Machine-learning estimates, not calculations

ScS (100) deposited on BaTe (100) by surrogate r²SCAN+rVV10 (remark: this method failed a lab check: work of separation) → separation work 0.4 J/m^2
Ta2N (10-10) deposited on hexagonal GaN (10-10) by surrogate r²SCAN+rVV10 (remark: this method failed a lab check: work of separation) → separation work 3.1 J/m^2
MgCl2 (0001) deposited on Li2PdO2 (001) by surrogate r²SCAN+rVV10 → separation work 0.2 J/m^2
Pmmn TaNi3(001) on Pm-3m NdCd(110) by surrogate r²SCAN+rVV10 → separation work 3.2 J/m^2
Pnma PdGe(101) on I4/mcm W2B(101) by surrogate r²SCAN+rVV10 → separation work 3.7 J/m^2
Ru (0001) deposited on CaO2 (001) by surrogate r²SCAN+rVV10 (remark: this method failed a lab check: work of separation) → separation work 4.9 J/m^2
LaPd3 (100) deposited on ScAl3 (110) by surrogate r²SCAN+rVV10 → separation work 4.1 J/m^2
NbC (100) deposited on LuPd (110) by surrogate r²SCAN+rVV10 → separation work 2.2 J/m^2
Pm-3m Ti3AlN(110) on Pm-3m PaIr3(110) by surrogate r²SCAN+rVV10 → separation work 7 J/m^2
Cu3NbS4 (110) deposited on CrSi2 (10-10) by surrogate r²SCAN+rVV10 → separation work 1.8 J/m^2
Fd-3m YRh2(111) on Pm-3m SrTiO3(100) by surrogate r²SCAN+rVV10 (remark: this method failed a lab check: work of separation) → separation work 2.3 J/m^2
BaCu2Se2 (100) deposited on InSe (0001) (P-6m2) by surrogate r²SCAN+rVV10 → separation work 0.5 J/m^2
LaAsTe (100) deposited on XeF2 (101) by surrogate r²SCAN+rVV10 → separation work 2.2 J/m^2
Pmmn RuB2(001) on Im-3m Na(100) by surrogate r²SCAN+rVV10 → separation work 1.7 J/m^2
ThSe (100) deposited on BaB2Se6 (001) by surrogate r²SCAN+rVV10 (remark: this method failed a lab check: work of separation) → separation work 0.6 J/m^2
TaNi3 (010) deposited on NiAl (110) by surrogate r²SCAN+rVV10 → separation work 4.1 J/m^2
Ti9Se2 (100) deposited on LaNi2 (100) by surrogate r²SCAN+rVV10 → separation work 3.4 J/m^2
Y(0001) on Ga-ended Ti2GaC(0001) (211 MAX structure) by surrogate r²SCAN+rVV10 (remark: this method has passed no lab check, and failed one on pairs that react) → ideal work of separation (W_sep) 3.2 J/m^2
Mo2B (001) deposited on Mn3Ga (001) by surrogate r²SCAN+rVV10 → separation work 5.1 J/m^2
Pm (0001) deposited on Ti3Al (0001) by surrogate r²SCAN+rVV10 → separation work 2.8 J/m^2
Co2FeAl (110) deposited on Cu3TaTe4 (100) by surrogate r²SCAN+rVV10 (remark: this method failed a lab check: work of separation) → separation work 1.2 J/m^2
Cu3Au (100) deposited on BiInO3 (110) by surrogate r²SCAN+rVV10 (remark: this method failed a lab check: work of separation) → separation work 1 J/m^2
LaCd (110) deposited on Cu3VSe4 (110) by surrogate r²SCAN+rVV10 (remark: this method failed a lab check: work of separation) → separation work 1.6 J/m^2
ScPt3 (100) deposited on ZnGeP2 (100) by surrogate r²SCAN+rVV10 (remark: this method failed a lab check: work of separation) → separation work 3 J/m^2
Re (0001) on calcium hexaboride-type YB6 (111) by surrogate r²SCAN+rVV10 (remark: this method has passed no lab check, and failed one on pairs that react) → ideal work of separation (W_sep) 3.4 J/m^2
TlSbTe2 (01-12) deposited on BaO2 (001) by surrogate r²SCAN+rVV10 → separation work 0.3 J/m^2
Ir (111) on rutile-type ZnF2 (110) by surrogate r²SCAN+rVV10 (remark: this method failed a lab check: a work of adhesion's change between two substrates) → ideal work of separation (W_sep) 0.7 J/m^2
Nb3B2 (111) deposited on TiSi2 (001) (Cmcm) by surrogate r²SCAN+rVV10 → separation work 4.2 J/m^2
Cu (111) deposited on LaOCl (001) by surrogate r²SCAN+rVV10 (remark: this method failed a lab check: work of separation) → separation work 0.4 J/m^2
Zn (0001) on O-ended delafossite-type PdCoO2 (0001) by surrogate r²SCAN+rVV10 (remark: this method has passed no lab check, and failed one on pairs that react) → ideal work of separation (W_sep) 2.9 J/m^2
Fm-3m Ca(111) on I-42d CuInSe2(101) by surrogate r²SCAN+rVV10 (remark: this method failed a lab check: work of separation) → separation work 2 J/m^2
Ta2C (0001) deposited on Ti2O (01-11) by surrogate r²SCAN+rVV10 → separation work 4.3 J/m^2